two-layer V2NiSe4; ML-r²SCAN+rVV10 (remark: this method failed a lab check); work of separation: 0.375 J m-2
(010) NbTe2 surface [Pmmn]; ML-r²SCAN+rVV10; surface energy σ: 0.25 J m-2
Co6GaMg [P63mc]; ML-r2SCAN; shear modulus: 53 GPa
Ga on amorphous HfO2; ML-r2SCAN (remark: a learned potential made the glass; this method failed a lab check); EWF: 3.90 eV
GaSb/Al0.625In0.375Sb heterostructure on ZnTe(001); ML-HSE06+SOC (remark: this method failed a lab check); ΔEv (first layer relative to the second layer): 0.14 eV
LiGaUO2(PO4)2 [P-1]; ML-r2SCAN; static dielectric constant κ: 7.6
CsRb2TaSe4 [Ama2]; ML-r²SCAN+rVV10; predicted bandgap energy: 2.52 eV
α-Ga2O3(0001)/Ni2Ge interface; ML-r²SCAN with HSE06 band edges (remark: this method failed a lab check); n-type Schottky barrier: 1.45 eV
Y2O2S [P-3m1], vanadium interstitial, growth conditions giving the lowest defect formation energy; ML-r²SCAN with HSE06 band edges (remark: further charges may be stable); midgap formation energy: 2.03 eV
(100) FeNi4Ir surface [Cmmm]; ML-r2SCAN; electron work function: 4.83 eV
ScV3Cr2O12 [I41/amd]; ML-HSE06, on the structure from r²SCAN+U; high-frequency dielectric constant: 4.68
amorphous In69Sn20Ga11 oxide; ML-r²SCAN+rVV10 (remark: a learned potential made the glass); energy of formation: -1.80 eV atom⁻¹
monoclinic CaGa2O4; ML-PBEsol; predicted bandgap energy: 3.02 eV
(010) Sb3AsTe6 surface [P2_1/m]; ML-r²SCAN+rVV10; ionization energy: 4.75 eV
La3Co4P4 [Immm], (001) surface; ML-r2SCAN; electron work function: 2.13 eV
VTe2/1L-WS2 junction; ML-r²SCAN+rVV10 with HSE06 band edges (remark: this method failed a lab check); n-type Schottky barrier: 1.06 eV
amorphous Y0.5Zr0.5O1.5N0.17/InGaAs2 interface; ML-r²SCAN with hybrid band edges (remark: a learned potential made the glass; this method failed a lab check); conduction band offset (insulator relative to the semiconductor): 2.39 eV
CaAuF5 [P2_1/c]; ML-r2SCAN; average electron effective mass: 7.4 m0
BaCa6Hg4 [P-6m2]; ML-r2SCAN; formation enthalpy: -0.43 eV atom⁻¹
Ba2CaSnSe4 [P2/m], point defect H_{i}; ML-r²SCAN with HSE06 band edges (remark: further charges may be stable); (+/0) charge transition level above the VBM: 0.99 eV
IrO(TaO4) [C2/c]; ML-r2SCAN (remark: without LO-TO splitting); highest Γ-point phonon frequency: 888 1/cm
Hf2NiSn [P2_1/m]; ML-r2SCAN; K0: 132 GPa
VB on CdTe(001); ML-r²SCAN with HSE06 band edges (remark: this method failed a lab check); n-type Schottky barrier: 0.37 eV
Ba24Cd7Ga8Au [Cmcm]; ML-r²SCAN+rVV10; predicted bandgap energy: 0.00 eV
GaSb(110)/Ag interface; ML-r2SCAN; interface energy per unit area: 0.66 J m-2
β-Ga1.75Al0.25O3/β-Ga2O3 heterostructure on β-AlGaO3(−201); an ML model of a dielectric-dependent hybrid+SOC (remark: this method failed a lab check); ΔEc (second layer relative to the first layer): -0.18 eV
P4/nmm CaHCl(001) on Fd-3m NdPt2(110); ML-r²SCAN+rVV10 (remark: this method failed a lab check); work of separation: 0.73 J m-2
monolayer PtSe2 on Sn(101); ML-r²SCAN+rVV10 with HSE06 band edges (remark: this method failed a lab check); n-type Schottky barrier: 0.73 eV
ScPt4Zn3 [P4/mmm]; ML-r2SCAN; K0: 185 GPa
β-Ga2O3(001)/Ta2Ni interface; ML-r²SCAN with HSE06 band edges (remark: this method failed a lab check); n-type Schottky barrier: -0.05 eV
CaCdBe(SO4)F4 [I-4m2]; ML-r2SCAN; predicted bandgap energy: 5.10 eV
a-Ga0.79S0.15Ge0.06; ML-r²SCAN+rVV10 (remark: a learned potential made the glass); ρ: 5.11 g/cc